# Output of a DFT surrogate

## a-As12S46Se42
an ML model of a learned potential results
mass density ρm: 3.18 g/cm^3

## a-Al0.53Si0.26Sr0.21O1.525
an ML model of a learned potential results
mass density ρm: 3.07 g/cm^3

## amorphous La55Si29Fe9Y7 oxide
an ML model of a learned potential results
mass density ρm: 5.10 g/cm^3

## a-Ti0.7Y0.27Si0.03O1.865
an ML model of a learned potential results
mass density ρm: 4.60 g/cm^3

## a-Ge15Se18Si7Te60
an ML model of a learned potential results
mass density ρm: 4.87 g/cm^3

## a-Ga29Ge33Te38
an ML model of a learned potential results
mass density ρm: 5.09 g/cm^3

## amorphous As47Te23Se30
an ML model of a learned potential results
mass density ρm: 4.72 g/cm^3

## a-Y0.53Si0.37Sr0.1OxNy (N/(N+O) = 0.18)
an ML model of a learned potential results
mass density ρm: 4.30 g/cm^3